P4/mmm FePt(101)/Fd-3m NdPt₂(111) stack / ML-r²SCAN+rVV10 (remark: this method failed a lab check) / interfacial work of separation 3.6 J/m^2
orthorhombic RbBa₂AlTe₄ (Pnma) / ML-r²SCAN / static k value 12
melt-quenched amorphous Ba₀.₄₅Si₀.₃₈B₀.₁₇O₀.₇₆N₀.₄₇ / ML-r²SCAN+rVV10 (remark: a learned potential made the glass) / E 53 GPa
Re(10-10) contact to 1L h-BN / ML-r²SCAN+rVV10 with HSE06 band edges (remark: this method failed a lab check) / electron injection barrier 2.4 eV
tetragonal Ca₃Cu₃O₂F₈ (P-42m) / ML-DD-r²SCANH with spin-orbit coupling / predicted band gap Eg 4.9 eV
SrSnO₃/LaGaₓSc₁₋ₓO₃ (x = 0.5) heterojunction (substrate: PrScO₃(001)) / an ML model of a dielectric-dependent hybrid + spin-orbit coupling (remark: this method failed a lab check) / CBO (LaGa₀.₅Sc₀.₅O₃ − SrSnO₃) 2.8 eV
tetragonal Cu₂MgSiTe₄ (I-42m), Zn-for-Cu substitution (Zn_Cu) / ML-HSE (remark: further charges may be stable) / transition level ε(0/+) measured from the VBM 1.5 eV
tetragonal NaCa₂ZrCu₅Ru₂ (I4/mmm) / ML-r²SCAN / shear modulus μ 31 GPa
Ba2YScS5 (Cmc21), (221) surface / ML-r²SCAN+rVV10 / E_surf 0.8 J/m^2
Sr2HfO4 (I41/acd) / ML-r²SCAN (remark: without LO-TO splitting) / highest-frequency Γ mode without LO–TO splitting 755 1/cm
amorphous Al58Ge32Ta10 oxide / ML-r²SCAN (remark: a learned potential made the glass) / predicted band gap including tail states 3.9 eV
melt-quenched amorphous La₂O₃-TiO₂-ZrO₂ (molar ratio 22.7:40.5:36.8) / ML-r²SCAN+rVV10 (remark: a learned potential made the glass) / formation energy relative to the pure elements -3.6 eV/atom